{"formula": "Ba2PaScAs4", "sg": "P2/m", "xc": "ML-r2SCAN+rVV10", "estimated band gap [eV]": 0.2}